InAlSeTe2 (Cmc21), at 300 K by ML-r2SCAN+rVV10 → phonon thermal conductivity κ$_{ph}$ in grains of size 100 nm 1.64 W/m-K
NaZnScTe$_{3}$ (Cm, no. 8) by ML-r2SCAN+rVV10 shifted to the HSE06 gap → refractive index in the long-wavelength limit 2.81
PuHfSn$_{3}$Os$_{2}$ (R3m, no. 160) by ML-DFT-r2SCAN → ε$_{2}$^inter(2 eV) 18.5
CdInBiSe$_{3}$S (P2$_{1}$, no. 4) by ML-r2SCAN+rVV10 shifted to the HSE06 gap → refractive index in the long-wavelength limit 2.85
Fr3La3CeS8 (R-3m) by ML-r2SCAN+rVV10 shifted to the HSE06 gap → ideal solar cell efficiency for a 0.5 μm thick absorber with direct absorption only 6.2 %
Ba$_{4}$La$_{3}$Sc$_{4}$InCu$_{4}$O$_{20}$ (P2$_{1}$, no. 4) by ML-r2SCAN+U → elastic constant C$_{11}$ 227 GPa
AgMg(110) on AlN(10−10) (wurtzite structure) by ML-r2SCAN+rVV10 (remark: this method failed a lab check) → equilibrium wetting angle θ$_{eq}$ 50 degrees
film of orthorhombic Mo$_{2}$C(010) on bcc Na(110) by ML-r2SCAN+rVV10 → contact potential across the interface 1.49 eV
CdGa$_{2}$O$_{2}$S$_{2}$ (C2, no. 5) by ML-DFT-r2SCAN → electron Fröhlich coupling constant 0.93
Li2Sc2SnS6 (C2/m) by ML-DFT-r2SCAN → pressure derivative of the band gap -53 meV/GPa
CaNi$_{2}$Ge (P6$_{3}$/mmc, no. 194) by ML-DFT-PBEsol → ρ$_{calc}$ 5.62 g cm⁻³
U$_{6}$ClSe$_{3}$S$_{2}$ (C2/m, no. 12) by ML-r2SCAN+rVV10 → real part ε$_{1}$ of the complex permittivity for 633 nm light -1.5
Ag$_{3}$Ni$_{2}$F$_{7}$ (I4/mmm, no. 139), at T = 300 K by ML-r2SCAN+U → median phonon mean free path for heat conduction 1.33 nm
ordered Sr$_{0.8}$Ca$_{0.2}$F$_{2}$ (I4/m, no. 87) by ML-DFT-r2SCAN → hole mass parallel to the c-axis 4.8 m0
NbPtGa$_{2}$ (P4/mmm, no. 123) by ML-DFT-r2SCAN → ε$_{2}$^inter(0.75 eV) 31.5
amorphous Ni45Mo34La21 oxide by ML-r2SCAN+rVV10 (remark: a learned potential made the glass) → average bond length d$_{avg}$ 2.127 Å
Sr$_{6}$ScAl$_{14}$Ag$_{4}$Pd$_{5}$ (P-3m1, no. 164) by ML-DFT-r2SCAN → lowest volume plasmon energy E$_{p}$ 12.0 eV
Ba$_{4}$TiAs$_{4}$ (001) surface (P4$_{2}$/nmc, no. 137) by ML-r2SCAN+rVV10 → average surface stress (f$_{xx}$ + f$_{yy}$)/2 (positive in tension) 0.51 N/m
CdAu$_{2}$F$_{8}$ (P4/mcc, no. 124) by ML-DFT-r2SCAN → universal elastic anisotropy (A$_{U}$) 0.39
Sc$_{4}$Sn$_{2}$MoPd$_{8}$Pt$_{2}$ (P-1, no. 2) by ML-DFT-r2SCAN → absolute value of the spin polarization at E$_{F}$ 1.3 %
Np2GaGe2 (P4/mbm) by ML-DFT-r2SCAN → ε$_{2}$^inter(1.25 eV) 29.9
CsMgPdF$_{6}$ (Imma, no. 74) by ML-r2SCAN shifted to the HSE06 gap → long-wavelength Δn 0.151
Na$_{5}$AgBSb$_{3}$ (R-3m, no. 166) by ML-r2SCAN+rVV10 shifted to the HSE06 gap → refractive index in the long-wavelength limit 2.87
Hg$_{3}$P$_{2}$(SO$_{4}$)Cl$_{10}$ (Fdd2, no. 43) by ML-r2SCAN+rVV10 → elastic constant C$_{13}$ 12 GPa